Estimates, from a fitted model

Columns: ML-estimated highest phonon frequency [THz]; ML-estimated α_L [10⁻⁶/K]; ML-estimated volume per atom [Å³]
Ni0.57Cu0.43Fe2O4: 20.5 9.4 10.41
MnC4O6: 57.0 13.2 13.18
NaSCSb: 38.8 22.8 23.5
Mg2Sn2Hf5: 8.92 10.5 21.5
CrGeSe4: 10.00 11.5 23.0
GeFe4Te8 (F-43m): 7.59 15.6 23.5
Lu4IrCd0.95B0.05: 7.11 10.9 24.1
CuMoO3: 22.8 11.3 11.23